Values estimated by a neural network:

When the (001) surface of K3Zr3Ga4Ge3 (space group P42/n) is calculated with an ML model of the study of adsorption in HSE06+D4 (starting from r2SCAN's structures), the O* adsorption energy ΔE_ads (hybrid DFT, HSE06+D4) is -0.6 eV.

We ran ML-BEEF-vdW, on RPBE's structures on a (010)-oriented surface of CuPdVP₂ (space group Pmn2₁) and found that its energy of adsorption Ead of oxygen at the BEEF-vdW level is 0.2 eV.